Estimated by a model fitted to DFT

[surrogate HSE06] monoclinic HfO2 in P21/c, complex of a Sn_Hf substitution and a potassium atom at an interstitial site: binding energy of the complex formed via Sn_Hf(-2) + K_i(+1) → Sn_Hf–K_i(-1) = 0.8 eV